# A fitted model's guesses for possibly hypothetical materials

| Formula | Space group | Theory | Absorption cross section per unit volume of a small sphere in water from 400 to 700 nm [μm²/μm³] |
|---|---|---|---|
| Ir2InTe3 | P-3m1 | ML-r²SCAN+rVV10 | 14.1 |
| tetragonal NbPdZn2 | P4/mmm, no. 123 | ML-r2SCAN | 17.1 |
| orthorhombic NiPd6Al | Cmmm, no. 65 | ML-r2SCAN | 16.7 |
| TbPdTl | P-62m | ML-r2SCAN | 15.5 |